Surrogate-model predictions for known or invented materials (not calculations):

At the ML-r2SCAN+rVV10 with HSE06 band edges level, Ti(0001) on AlPO4(10−12) (berlinite structure) shows an n-type barrier height of 2.63 eV.

According to ML-r2SCAN+rVV10 with HSE06 band edges, the copper(111)/zinc metatitanate (0001) interface has an n-type barrier height of 2.17 eV.

At the ML-r2SCAN+rVV10 with HSE06 band edges level, the iridium(111)/scandium disilicate (111) interface shows an n-type barrier height of 2.73 eV.

According to ML-r2SCAN+rVV10 with HSE06 band edges, the rhodium(001)/magnesium fluoride (101) interface has an n-type barrier height of 3.67 eV.